Task: estimate the ML-r2SCAN + spin-orbit coupling result for Be2B24C in P-4n2.
Answer: r2SCAN gap with the coupling 2.66 eV

Q: What does ML-r2SCAN + spin-orbit coupling give for Dy2UO6 in Immm (remark: 4f levels left out)?
A: The r2SCAN gap with the coupling is 1.70 eV.